RuPS (011) surface [No. 4]; ML-r²SCAN+rVV10; E_vac − E_VBM: 5.27 eV
Y₁₁B₆ [No. 167]; ML-r²SCAN, quasi-harmonic to first order; average linear CTE at room temperature (r2SCAN): 8.7 ppm/K